1. Ti3N4 [Cmcm], V_N× center, in the nitrogen-rich limit: ML-DFT-r2SCAN formation energy 0.67 eV
2. Co5Ni6Ga [Immm], V_Co× center, in the cobalt-rich limit: ML-DFT-r2SCAN formation energy 1.51 eV
3. Lu2Ge2O7 [Pnma], V_Lu× center, in the lutetium-rich limit: ML-DFT-r2SCAN formation energy 15.30 eV
4. InSiPO6 [P-31c], neutral O vacancy, O-rich: ML-DFT-HSE06 formation energy 4.93 eV
5. YBiCoS5 [Cmme], V_Bi× center, in the bismuth-rich limit: ML-r²SCAN+rVV10 formation energy 2.41 eV
6. ZnTaAsO6 [P312], neutral O vacancy, O-rich: ML-DFT-HSE06 formation energy 3.32 eV
7. Nd5Ir2O12 [C2/m], V_Nd× center, in the neodymium-rich limit: ML-DFT-r2SCAN formation energy 10.39 eV
8. Zr3Sc2Ti13N14 [P3m1], V_N× center, in the nitrogen-rich limit: ML-DFT-r2SCAN formation energy 3.23 eV
9. Gd6Tl3N [R3], neutral Tl vacancy, Tl-rich: ML-DFT-r2SCAN formation energy 1.98 eV
10. Be2CoNi2 [I4/mmm], V_Ni× center, in the nickel-rich limit: ML-DFT-r2SCAN formation energy 1.76 eV
11. Ba2Hg2TeSe4 [P-1], V_Se× center, in the selenium-rich limit: ML-r²SCAN+rVV10 formation energy 0.90 eV
12. GdCrOSe2 [C2/m], V_Gd× center, in the gadolinium-rich limit: ML-DFT-r2SCAN formation energy 7.96 eV